Rh₂Si deposited on SiGe(110)
functional: ML-r2SCAN with HSE06 band edges
remark: this method failed a lab check
p-SBH: 0.30 eV

KBiP₂S₆ (space group P2₁, #4)
functional: ML-r²SCAN
polaron effective mass m_p* (holes): 4.8 m_0

Sc₂TiO₅ (space group C2/c, #15), calculated at 300 K
functional: ML-r²SCAN
median free path ℓ of the phonons that carry heat: 22.7 nm

CaHfGe₃O₉ (space group P-6c2, #188)
functional: ML-r²SCAN
largest squared electromechanical coupling factor for thickness-shear vibration: 0.2 %